Estimates for ideal, clean interfaces

Calculations on P6/mmm ThNi2(0001) on P63/mmc ScTe(10-13) with ML-r2SCAN+rVV10 yield an ideal work of separation (W_sep) of 2.88 J/m^2. Calculations on TiGa3(001) on a PtCoO2(0001) substrate with ML-r2SCAN+rVV10 yield an ideal work of separation (W_sep) of 5.78 J/m^2. With ML-r2SCAN+rVV10, we obtain for P42/mnm MnF2(100) on Pnma LaYO3(100) an ideal work of separation (W_sep) of 1.45 J/m^2. With ML-r2SCAN+rVV10, we obtain for I41/amd TbVO4(110) on P-3m1 Mg3Nb6O11(0001) an ideal work of separation (W_sep) of 1.57 J/m^2.